To the reader: each result here is what a machine-learned model estimates the named functional would give, not a calculation or measurement. Some random noise has been added.

Entry for interstitial O sitting between the Zn (hcp) film and the Si(001) surface (remark: an idealized interface): surrogate r2SCAN bulk-to-interface transfer energy (dopant energy at the best interface site minus that in the semiconductor) = about -1.2 eV.
Question: For one Si atom in place of a host N atom as a nearest neighbour of Hf at a site normally held by B in BN (P63/mmc) (remark: all defects neutral), what is the pair binding energy in surrogate HSE06? Answer: 4.3 eV.
Based on surrogate r2SCAN, the minimum segregation energy (interface minus semiconductor interior, at the most favourable site) for TiCu2Al (relaxed from COD 1541231) on Si(110) with interstitial Ru at the interface (remark: an idealized interface) is estimated at -2.7 eV.
Modelling the nearest-neighbour configuration of one Re atom in place of a host Ge atom and Li on the Ge sublattice in germanium with surrogate HSE06, one finds that the complex binding energy (sum of the two neutral formation energies minus that of the neutral pair) is 1.7 eV.
We report the surrogate r2SCAN relaxed work of adhesion for the interface between Au(111) and MoN-ended MoN(11-20) (δ-MoN structure) containing 6.3 Ti atoms per square nanometre (remark: not checked against measurements) as about 3.02 J/m².
According to surrogate HSE06, the pair binding strength (energy by which the neutral pair lies below its separate neutral constituents) for the nearest-neighbour configuration of an interstitial Zn atom and the Zr_i defect in Ge equals 0.91 eV.
Here the segregation energy (energy change on moving the dopant from inside the semiconductor to its most stable interface site) for Mo at an interstitial site placed at the MgIn (relaxed from COD 1538230)-on-Si(001) interface (remark: an idealized interface) is given by surrogate r2SCAN as -1.2 eV.
As for monolayer MoS2 containing a single Nb atom replacing Mo and a single Mn adatom as nearest neighbours (remark: all defects neutral), the pair binding energy with surrogate HSE06 comes out at 2.1 eV.
For the interstitial trapping energy (energy before capture minus energy after, neutral charge states throughout) of the defect in germanium made by adding an interstitial Mo atom to a cluster of two N substituted next to a vacancy, surrogate HSE06 yields 3.5 eV.
The surrogate HSE06 functional places the defect binding energy (pair and separate parts all uncharged, positive means bound) for substitutional Sc on the Si site immediately neighbouring Re at a site normally held by Si in SiGe, ordered as zinc blende (the real alloy is random) at about 0.6 eV.
The short answer is that the surrogate HSE06 pairing energy (isolated neutral defects minus neutral pair, positive if bound) for a vacancy left by a missing O atom and Y substituting for Sn on neighbouring sites in SnO2 (P42/mnm) is about 2.9 eV.
What does surrogate r2SCAN+rVV10 give for the relaxed separation work (lower of the values for leaving the impurity on the film or on the substrate) of W(110) bonded to Co-ended CoSi(111) (FeSi structure) with a sheet density of 1.3e15 B atoms per cm² in between (remark: this method has passed no lab check, and failed one on pairs that react)? about 4.0 J/m2.
When the La(111)-on-Ti2N(101) (anti-rutile structure) interface carrying B impurities at 3.5e14 cm⁻² (remark: this method has passed no lab check, and failed one on pairs that react) is treated with surrogate r2SCAN+rVV10, the relaxed work of separation (cost per unit area of detaching the film, with the impurity on the more favourable face) is about 2.68 J/m2.
For a system consisting of Cu at a site normally held by Si immediately neighbouring C occupying one Ge site in SiGe, the surrogate HSE06 pair binding energy (neutral charge states, negative if unbound) is about 0.74 eV.
Based on surrogate HSE06, the neutral-pair binding energy for substitutional Bi on the Te site and Cr substituting for Cd in adjacent positions in the CdTe lattice is estimated at about 2.1 eV.
